Estimates for ideal, clean interfaces

Formula, Method, Remark, Work of separation [J m⁻²]
P63/mmc Ta4AlC3(0001) on F-43m InAs(111)A, surrogate r2SCAN+rVV10, this method failed a lab check: work of separation, 3.03